Predictions of a model fitted to DFT for materials that may not exist.

We ran ML-r²SCAN on Co3Fe7In10 (space group P2/m) and found that its maximum local moment m_max is 2.78 μB.

We ran ML-r²SCAN on Ba6La2LuAl24Sn4 (space group I4/mmm) and found that its longitudinal sound velocity is 4.64 km/s.

We ran ML-r²SCAN on La2GaIr2Rh4 (space group Ibam) and found that its C_abs/V of a small sphere in water (400–700 nm) is 14.0 μm²/μm³.

When Ag3InSr4 (space group Pmm2) is calculated with ML-r²SCAN, the total DOS at the Fermi energy is 0.69 per eV per atom.